{"formula": "As6Ge34Se60 glass", "xc": "an ML model of a learned potential", "density [g/cm³]": 4.25}
{"formula": "As8S64Sb7Se21 glass", "xc": "an ML model of a learned potential", "density [g/cm³]": 3.00}